At the ML-HSE06 hybrid DFT level, amorphous Se-Ge-Al-Sb (36 at.% Ge, 11 at.% Al and 10 at.% Sb, balance Se) (remark: a learned potential made the glass) shows an estimated band gap excluding tail states of 1.79 eV.
At the ML-HSE06 hybrid DFT level, amorphous silicon aluminum tantalum oxide (Si₀.₈₁Al₀.₁₁Ta₀.₀₈O₁.₉₈₅) (remark: a learned potential made the glass) shows an estimated bandgap with tail states of 5.41 eV.
According to ML-r²SCAN+D3, amorphous Ru-As (16 at.% As, balance Ru) (remark: a learned potential made the glass) has an estimated band gap excluding tail states of 2.55 eV.
At the ML-HSE06 hybrid DFT level, amorphous silicon scandium lanthanum oxide (Sc/(Si+Sc+La) = 0.26, La/(Si+Sc+La) = 0.06) (remark: a learned potential made the glass) shows an estimated bandgap with tail states of 5.70 eV.
According to ML-r2SCAN meta-GGA, amorphous silicon tantalum aluminum oxide (Ta/(Si+Ta+Al) = 0.28, Al/(Si+Ta+Al) = 0.04) (remark: a learned potential made the glass) has an estimated bandgap with tail states of 4.01 eV.
According to ML-HSE06 hybrid DFT, amorphous silicon yttrium aluminum magnesium oxide (Y/(Si+Y+Al+Mg) = 0.29, Al/(Si+Y+Al+Mg) = 0.2, Mg/(Si+Y+Al+Mg) = 0.14) (remark: a learned potential made the glass) has an estimated bandgap with tail states of 5.57 eV.
At the ML-r2SCAN meta-GGA level, amorphous aluminum magnesium silicon oxide (Mg/(Al+Mg+Si) = 0.25, Si/(Al+Mg+Si) = 0.11) (remark: a learned potential made the glass) shows an estimated bandgap with tail states of 3.98 eV.
At the ML-HSE06 hybrid DFT level, amorphous SiYScON (30.3 at.% Si, 6.5 at.% Y, 1.5 at.% Sc, 39.4 at.% O and 22.2 at.% N) (remark: a learned potential made the glass) shows an estimated bandgap with tail states of 4.47 eV.
At the ML-HSE06 hybrid DFT level, amorphous Si69Al25Sc6 oxynitride with 40% N (remark: a learned potential made the glass) shows an estimated bandgap with tail states of 4.21 eV.
According to ML-HSE06 hybrid DFT, amorphous 95.8SiO2·4.2Ta2O5 (remark: a learned potential made the glass) has an estimated bandgap with tail states of 5.99 eV.
At the ML-HSE06 hybrid DFT level, amorphous Se-As (12 at.% As, balance Se) (remark: a learned potential made the glass) shows an estimated band gap excluding tail states of 2.17 eV.
At the ML-r2SCAN meta-GGA level, amorphous Si72Y28 oxynitride with 9% N (remark: a learned potential made the glass) shows an estimated bandgap with tail states of 4.08 eV.
According to ML-r²SCAN+D3, amorphous As-Se-Ge (27 at.% Se and 5 at.% Ge, balance As) (remark: a learned potential made the glass) has an estimated band gap excluding tail states of 1.41 eV.
According to ML-HSE06 hybrid DFT, amorphous Si79Ta21 oxide (remark: a learned potential made the glass) has an estimated bandgap with tail states of 5.49 eV.
According to ML-HSE06 hybrid DFT, amorphous SiMgON (30.3 at.% Si, 6.6 at.% Mg, 54.9 at.% O and 8.2 at.% N) (remark: a learned potential made the glass) has an estimated bandgap with tail states of 4.86 eV.
At the ML-HSE06 hybrid DFT level, amorphous Te-Ge-Si (38 at.% Ge and 16 at.% Si, balance Te) (remark: a learned potential made the glass) shows an estimated band gap excluding tail states of 1.38 eV.